Properties predicted by machine learning for real and hypothetical materials.

[ML-HSE06 + spin-orbit coupling] In0.3125Al0.25Ga0.4375As/In0.625Al0.375As on GaSb(001) (remark: this method failed a lab check): valence band offset ΔEv (positive if lower in In0.625Al0.375As) = 0.19 eV
[ML-GW (G0W0@r²SCAN)] ordered Ga0.75Al0.25N [C2, no. 5]: estimated E_gap = 4.04 eV
[an ML model of a dielectric-dependent hybrid + spin-orbit coupling] interface of PbZrxTi1−xO3 (x = 0.75) with LaxY1−xScO3 (x = 0.5), strained to Ba0.5Sr0.5Sn0.25Ti0.75O3 (001) (remark: this method failed a lab check): conduction band offset ΔEc (positive if lower in PbZr0.75Ti0.25O3) = 2.24 eV
[ML-r²SCAN+rVV10] a-Ti29.4Pb4.6Y1.1O65 (remark: a learned potential made the glass): energy of formation ΔEf = -3.15 eV/atom
[ML-r²SCAN] Pd3CuAs8 [P4mm, no. 99], (110) slab: r2SCAN-calculated adsorption energy E_ads for OH = 0.07 eV
[ML-r²SCAN] Mg2HgTe3 [P6_1, no. 169] (remark: without LO-TO splitting): maximum zone-center phonon frequency (no LO-TO splitting) = 269 cm^-1
[ML-r²SCAN] TiSnSi2Se6 [R3, no. 146]: estimated E_gap = 0.78 eV
[ML-r²SCAN with HSE06 band edges] YF3 [P63/m], O on F's site, in the growth that favours it most (remark: further charges may be stable): ΔHf (EF = E_VBM + Eg/2) = 0.75 eV